Learned estimates of DFT results for materials that may not exist:

## hexagonal Al₅C₃N(0001) on top of orthorhombic GeF₂(101)
ML-r2SCAN+rVV10 with HSE06 band edges results
valence band offset E_v(film) − E_v(substrate): 1.94 eV

## rhombohedral KLaTe₂(0001) on top of rhombohedral YOF(0001)
ML-r2SCAN+rVV10 with HSE06 band edges results
valence band offset E_v(film) − E_v(substrate): 4.86 eV

## cubic GaAs(110) on top of cubic ZnTe(110)
ML-r2SCAN+rVV10 with HSE06 band edges results
valence band offset E_v(film) − E_v(substrate): 0.30 eV

## monoclinic ScAl₃N₄(010) [wurtzite (11-20)] on top of cubic ZrOS(110)
ML-r2SCAN+rVV10 with HSE06 band edges results
valence band offset E_v(film) − E_v(substrate): -0.06 eV

## monoclinic AlWO₄(201̄) on top of orthorhombic PbZrO₃(001)
ML-r2SCAN+rVV10 with HSE06 band edges results
valence band offset E_v(film) − E_v(substrate): -0.48 eV

## rhombohedral KLaTe₂(101̄4) on top of trigonal Er₂O₂Se(0001), lattice match 2
ML-r2SCAN+rVV10 with HSE06 band edges results
remark: 4f levels left out
valence band offset E_v(film) − E_v(substrate): 0.33 eV

## I4mm Pb2ZrTiO6(110) [perovskite (100)] on Pnma Sb2S3(100)
ML-r2SCAN+rVV10 with HSE06 band edges results
valence band offset E_v(film) − E_v(substrate): -0.55 eV

## Fm-3m LiF(100) on I-42d AgGaSe2(101)
ML-r2SCAN+rVV10 with HSE06 band edges results
valence band offset E_v(film) − E_v(substrate): -4.48 eV